Predictions of a model fitted to DFT

With ML-r2SCAN meta-GGA, we obtain for Y3Hf3Sc6GeSe7 [I-4m2] a λ × ρ_0 of 27.0 ×10⁻¹⁶ Ω m².

With ML-r2SCAN meta-GGA, we obtain for TaTlCo2Cu2Pd [F-43m] a λ × ρ_0 of 25.6 ×10⁻¹⁶ Ω m².

With ML-r2SCAN meta-GGA, we obtain for SmFeMo [P3] a λ × ρ_0 of 28.9 ×10⁻¹⁶ Ω m².

Calculations on MgSc2Al2Ag [Amm2] with ML-r2SCAN meta-GGA yield a λ × ρ_0 of 17.0 ×10⁻¹⁶ Ω m².